| crystal | symmetry | case | functional | remark | result |
|---|---|---|---|---|---|
| PbSr2Si3O9 | P-1 | neutral O vacancy, O-rich | ML-DFT (r2SCAN) | - | energy of formation 5.39 eV |
| LaAlO3 (lanthanum aluminium oxide) | Pnma | H in an interstitial position, at the defect's most favorable μ limit | ML-r2SCAN with HSE06 band edges | further charges may be stable | formation energy (E_F = E_g/2) 1.97 eV |
| LuGaO3 | Pnma | (0 1 2)-oriented surface | ML-r2SCAN+rVV10 | - | ionization potential (IP) 6.59 eV |
| MgSc2O4 | P2_1/c | Sc-on-Mg antisite defect, at the defect's most favorable μ limit | ML-r2SCAN with HSE06 band edges | further charges may be stable | formation energy (E_F = E_g/2) -1.52 eV |
| Y3AuGe3 | C2/m | (0 0 1)-oriented surface | ML-RPBE | - | CO adsorption energy using the revised PBE functional of Hammer, Hansen and Nørskov -0.87 eV |
| NaNi(SeO4)F | P-1 | - | ML-r2SCAN+U and HSE06 | - | static k value 6.9 |
| GaAs0.1875P0.8125/AlAs0.875P0.125 on AlAs0.9375P0.0625(001) | - | - | ML-HSE06 with spin–orbit coupling | this method failed a lab check | barrier height for electrons going from GaAs0.1875P0.8125 to AlAs0.875P0.125 -0.06 eV |
| Mg2BiF | P2_1/c | - | ML-r2SCAN+rVV10 | without LO-TO splitting | maximum zone-center phonon frequency (no LO-TO splitting) 387 cm⁻¹ |
| amorphous Si51Ti23La16Al10 oxynitride with 5% N | - | - | ML-DFT (r2SCAN) | a learned potential made the glass | predicted band gap including tail states 2.89 eV |
| ZrRu on ZnO(0001) | - | - | ML-r2SCAN with HSE06 band edges | this method failed a lab check | n-type Schottky barrier height -0.67 eV |
| HfZrGe2O8 | I-4m2 | Ge vacancy diffusion, ion charge: 2, path: the easiest | ML-r2SCAN on a learned potential's paths | - | E_mig 2.00 eV |
| NbFeCu | Immm | - | ML-DFT (r2SCAN) | - | plasma frequency 3.61 eV |
| Cd2SiTe3 | P1 | - | ML-DFT (r2SCAN) | - | predicted band gap 1.27 eV |
| amorphous Zr75Si25 oxide | - | - | ML-r2SCAN with HSE06's shift | a learned potential made the glass; this method failed a lab check | predicted Tauc gap energy E_T 5.28 eV |
| PdGa(110) on a Li3Sb(100) substrate | - | - | ML-r2SCAN+rVV10 | this method failed a lab check | work of separation 1.56 J/m2 |
| Rb2AsTe2 | I4_1/a | - | ML-DFT (r2SCAN) | - | high-frequency dielectric constant ε_∞ (r2SCAN) 5.50 |
| CaBiZnVO6 | Ama2 | temp. 300 K | ML-DFT (r2SCAN) | - | lattice thermal conductivity without isotope scattering 1.63 W m-1 K-1 |
| In0.48Hf0.42Sn0.1Ox glass | - | - | ML-DFT (r2SCAN) | a learned potential made the glass | ε_s 17.3 |
| TaTi–Al2O3 interface, interfacial oxygen 7 nm⁻² | - | - | ML-DFT (r2SCAN) | a learned potential made the glass | W_sep (unrelaxed) 2.21 J/m2 |
| ZnSO4 (zinc(II) sulfate) | P2/c | temp. 300 K | ML-DFT (r2SCAN) | - | lattice thermal conductivity without isotope scattering 1.79 W m-1 K-1 |
| silicon aluminum oxynitride glass (Si0.67Al0.33O0.565N0.847) | - | - | ML-r2SCAN+rVV10 | a learned potential made the glass | formation energy -1.84 eV per atom |
| TiZr–Al2O3 interface | - | - | ML-DFT (r2SCAN) | a learned potential made the glass; this method failed a lab check | effective workfunction Φ_eff 3.71 eV |
| CaTi3V2Cu2 | P6_3/mmc | (10-12)-oriented surface | ML-DFT (r2SCAN) | - | surface energy γ 1.55 J/m2 |
| Nb(110)/ML GaS junction | - | - | ML-r2SCAN+rVV10 | - | W_ad (unrelaxed) 4.65 J/m2 |